Estimates, from a fitted model

For each compound: ML-estimated thermal conductivity k [W m⁻¹ K⁻¹]; ML-estimated hardness H [GPa]; ML-estimated bulk modulus [gigapascals]; ML-estimated elastic modulus [GPa]
YbS2Tl: 1.36 1.7 50 63
Cu3NbS2.77Se1.23 (P-43m, #215): 3.04 3.4 44.3 65
LaCd0.98Cu0.02PO: 2.95 4.9 82 110
CeOSbTe2: 0.73 2.0 49.4 54
Ti3Sb0.96N0.04: 6.9 6.4 114 140
V3Ge2: 5.4 7.2 151 230
Ca0.97Hg0.03Se: 5.9 1.9 52 80
AsNiTe: 22.8 5.9 94 140
AlI3O9: 1.58 3.9 37.1 61
CsNi2P2: 14.9 4.3 44.5 66
SrMg4Te5 (I4/mmm, #139): 1.92 1.5 37.7 53
ScMnSb: 6.2 4.2 71 110
Cu0.616Na0.264Ag0.1InTe2: 1.04 1.7 33.9 38
HoVRuO: 9.1 7.3 158 170
TlPrCdTe3: 0.55 1.3 26.0 40
TlCl3: 0.77 0.46 12.9 16
SrCe2H8Br2O8: 1.71 2.7 48.0 60
GaCu: 69 3.7 106 130
Ba0.58Sr0.42F2: 3.42 1.3 59 72
Ni3S: 11.8 3.6 152 150
NaLu(WS4)2: 1.64 2.2 37.8 39
VMg2Sb2: 2.94 2.7 53 78
Zn3Ge3MoP8: 5.0 6.9 79 120
Cd0.6Sr0.4F2: 1.95 1.6 76 75
Rb3Re3S4I4: 0.78 1.1 14.3 18
LiBiSO2 (Cmcm, #63): 1.82 2.4 50 63
CrNiSb: 15.1 5.5 110 140
CuCr1.4Sn0.6S4: 1.39 3.8 82 90
SrY6Ti4Pd3O21: 2.47 11 168 200
Ba3AlSb3MoP2: 1.29 3.5 47.8 63
ZnAgB5O9: 4.16 11 143 150
SnAsH7: 2.52 1.2 10.4 20